According to an ML model of a learned potential, amorphous Al48As45Ti7 oxide has a mass density (ρ) of 3.32 g/cc.